Predictions of a model fitted to DFT for materials that may not exist

chalcopyrite AgGaTe2 (110) deposited on tetragonal ZrO2 (001) | ML-r2SCAN+rVV10 (remark: this method failed a lab check) | work of separation 0.44 J/m²
P-3m1 TiSe2(0001) on F-43m InAs(111)A | ML-r2SCAN+rVV10 (remark: this method failed a lab check) | work of separation 0.47 J/m²